Output of a DFT surrogate for real and hypothetical materials (not first-principles results):

According to ML-r2SCAN, Zr5Al5In5Ag3Au2 in I4/mmm, no. 139 has a rms Fermi velocity of 5.34 ×10⁵ m/s.

According to ML-r2SCAN, HfZrNi2Se5S5 in I-4m2, no. 119 has a lowest plasma frequency of 0.58 eV.

At the ML-r2SCAN+U shifted to the HSE06 gap level, Li3CuS6O24 in P-4, no. 81 shows an efficiency of an ideal solar cell 0.5 μm thick by direct absorption of 23.4 %.

According to ML-r2SCAN shifted to the HSE06 gap with spin–orbit coupling, Cs2LiDyBr6 in Fm-3m, no. 225 has a Abbe number of 31.8.

According to ML-r2SCAN, La2Au3Al4Sb in P-4m2 has a least unscreened plasma energy over polarisations of 2.31 eV.

According to ML-r2SCAN, Sr2Hf7O16 in R-3 has a vibrational free energy (298 K) of 36 meV/atom.

According to ML-r2SCAN, Zn2PtBi in P4/mmm has a longitudinal sound speed of 3.10 km/s.

According to ML-r2SCAN, Ba2In3Al5 in P-4m2, no. 115 has an interband ε2 (1.25 eV) of 25.4.

According to ML-r2SCAN, Ag2Ba3Nb2Re2O13 in Cmcm has a lead of parallel spins over the best other order of -165 meV per magnetic atom.

According to ML-r2SCAN, Sr3MgGe2O8 in P-3 has a net magnetic moment of 0.000 μB per atom.

According to ML-r2SCAN+U, CoIr2ZrO6 in P6_3/mcm, no. 193 has a magnetisation of 0.003 T.

According to ML-r2SCAN, Ti3Mn7Nb3Sb2P4 in P-62m, no. 189 has an elastic constant (C12) of 70 GPa.

According to ML-r2SCAN+rVV10, BaPdPtAl in R3m, no. 160 has a resistivity times mean free path along best axis of 14.4 ×10⁻¹⁶ Ω m².

At the ML-r2SCAN level, CaMg24RuO7 in Pnc2, no. 30 shows an elastic constant (C12) of 39 GPa.

At the ML-r2SCAN level, Y12Hf5In in Immm shows a reflectance (550 nm) of 54.2 %.

According to ML-r2SCAN, WSc12 in I4/mmm, no. 139 has a wavelength (dip in reflectance) of 464 nm.

At the ML-r2SCAN+rVV10 with HSE06 band edges level, Mg (0001) (P6_3/mmc) on top of Mg2NF (001) (I4_1/amd) (remark: this method failed a lab check) shows a hole barrier of 2.42 eV.

According to ML-r2SCAN, EuZn3Rh8Pb3 in Fm-3m, no. 225 has an interband ε2 (0.75 eV) of 46.1.

According to ML-r2SCAN+rVV10, BaPtBiAs in Cmcm, no. 63 has a highest plasma frequency of 4.53 eV.

According to ML-r2SCAN, Mg3TeO6 (magnesium orthotellurate) in Fm-3m, no. 225 has a hole density of states mass of 12.5 m_e.

According to ML-r2SCAN, CaBaPdGa2 in Imm2, no. 44 has a lowest plasma frequency of 2.67 eV.

According to ML-r2SCAN+rVV10 shifted to the HSE06 gap, FrTaIn6SnCl14 in R-3, no. 148 has a refractive index at 589 nm of 2.35.

At the ML-r2SCAN+rVV10 level, Mn3InGaP4 in R-3m, no. 166 shows a largest atomic moment of 3.69 μB.

According to ML-r2SCAN, KZr3GaSi3Pd6 in P4/mmm, no. 123 has an elastic constant (C66) of 56.1 GPa.

At the ML-r2SCAN level, Ba2Si12Al5 in R-3m shows a states at Fermi level of 0.222 per eV per atom.

At the ML-r2SCAN+rVV10 level, Cu3Te2 in P-421m shows an elastic constant (C33) of 100 GPa.

According to ML-r2SCAN, ScGa2RuPt2 in P4/mmm, no. 123 has a mean sound speed of 2.66 km/s.

At the ML-r2SCAN level, BaNpO3 in R-3 shows an elastic constant (C13) of 75 GPa.

At the ML-r2SCAN level, Ti2NiAu3Ga4 in P-4m2, no. 115 shows a resistivity times mean free path of 19.1 ×10⁻¹⁶ Ω m².

According to ML-r2SCAN, HfY3W8 in R3m, no. 160 has a Debye temperature of 289 K.

At the ML-r2SCAN shifted to the HSE06 gap level, Rb2KVSe3S in Cmcm shows a refractive index at 589 nm (along c) of 2.61.

At the ML-HSE06 level, the H_O defect in Li2BeO2 in P2, no. 3 (remark: further charges may be stable) shows a transition level below conduction band (+1/0) of 3.44 eV.